O4 V1 Y1 in I4$_{1}$/a | ML-r2SCAN | optical dielectric constant calculated with r2SCAN: 4.64
copper disulfide (100) (Pa$\bar{3}$)/zinc selenide (111)A (F$\bar{4}$3m), coincidence cell 2 | ML-r²SCAN+rVV10 (remark: this method failed a lab check) | work of separation: 0.58 J m-2
ScRh$_{3}$(110) (Pm$\bar{3}$m)/Ga$_{2}$AsP(100) (P$\bar{4}$m2) [zincblende (110)] | ML-r²SCAN+rVV10 with HSE06 band edges (remark: this method failed a lab check) | electron injection barrier: 1.09 eV
interface of In$_{0.3125}$Al$_{0.0625}$Ga$_{0.625}$P with HgZnS (50% Hg), strained to In$_{0.555}$Ga$_{0.445}$As (001) | ML-HSE06 + spin-orbit coupling (remark: this method failed a lab check) | VBO (first layer − the second layer): 0.53 eV
Sr₀.₅Pb₀.₅HfO₃/Ba₀.₅Sr₀.₅Zr₀.₇₅Sn₀.₂₅O₃ interface, (001) orientation, at the in-plane lattice constant of BiAl₀.₂₅Sc₀.₇₅O₃ | an ML model of a dielectric-dependent hybrid + spin-orbit coupling (remark: this method failed a lab check) | VBO (first layer − the second layer): 1.43 eV
C5 Nb1 W1 Zr1 in Cm | ML-r²SCAN+rVV10 | estimated VBM–CBM gap: 0.00 eV
SrZn in Pm-3m | ML-r2SCAN | direction-averaged coefficient of linear thermal expansion (CLTE) at 300 K: 22.0 ppm/K
Co2 Mn4 O11 in C2/c | ML-r²SCAN+U | conduction-band effective mass: 2.8 m_0
MgAg3Au in Cmcm, neutral Au vacancy, Au-rich | ML-r2SCAN | energy of formation: 1.14 eV
Cu2As on Si(001), with segregated La | ML-r2SCAN | interfacial energy γ: 0.13 J m-2
amorphous Ni$_{58}$Y$_{30}$Fe$_{12}$ alloy | ML-r2SCAN (remark: a learned potential made the glass) | dens.: 6.88 g/cc
MnCd6SnO8 in P-1 | ML-r²SCAN+U+rVV10 | estimated VBM–CBM gap: 0.00 eV
Ca6 Pt1 Zn5 in Cmmm | ML-r2SCAN | K$_{0}$: 41.2 GPa
MgZn3S4 in C2, S on Mg's site | ML-r²SCAN+rVV10 with HSE06 band edges (remark: further charges may be stable) | (0/1+) defect level above the top of the valence band: 0.82 eV
Cd4 Ga3 In4 P1 Se4 in R3m | ML-r2SCAN | static k value: 18.2
Li7TaO6 in R3 | ML-r2SCAN (remark: without LO-TO splitting) | ω$_{max}$(Γ): 761 cm⁻¹
In0.5Ga0.5As/Al0.6875Ga0.3125Sb on InP(001) | ML-HSE06 + spin-orbit coupling (remark: this method failed a lab check) | CBO (second layer − the first layer): 0.86 eV
NiMn2O6 in P-31m | ML-r²SCAN+U | free-carrier plasma frequency: 1.59 eV
a-Ag$_{25}$Y$_{16}$Se$_{45}$S$_{14}$ | ML-r²SCAN with HSE06's shift (remark: a learned potential made the glass; this method failed a lab check) | estimated Tauc optical gap: 1.44 eV
a-Si$_{0.71}$B$_{0.23}$La$_{0.06}$O$_{1.259}$N$_{0.397}$ | ML-r²SCAN with HSE06's shift (remark: a learned potential made the glass; this method failed a lab check) | estimated Tauc optical gap: 5.56 eV
N12 Si8 Ti1 in Pm | ML-r2SCAN | high-frequency dielectric constant ε$_{∞}$: 4.64
interface of zinc selenide with zinc telluride, strained to ZnTe (001) | ML-HSE06 + spin-orbit coupling (remark: this method failed a lab check) | VBO (first layer − the second layer): -0.55 eV
yttrium(0001)/tetragonal zirconia-structured zirconia(101) interface | ML-r²SCAN+rVV10 with HSE06 band edges | electron injection barrier: 0.93 eV
Bi1 S5 Sb2 in P1 | ML-r²SCAN+rVV10 | conduction-band effective mass: 0.55 m_0